Machine-learning estimates, not calculations

Crystal; Space group; System; Method; Result
monoclinic HfO2; P21/c; C on O's site next to W on Hf's site; surrogate HSE06 hybrid DFT; binding energy (positive if they attract) (C_O(-1) + W_Hf(+1) → C_O–W_Hf(0)) 2.81 eV
monoclinic Ga2O3; -; Mg_{Ga}–Ag_{Ga}; surrogate HSE06 hybrid DFT; binding energy (positive if they attract) (Ag_Ga(0) + Mg_Ga(0) → Ag_Ga–Mg_Ga(0)) 0.51 eV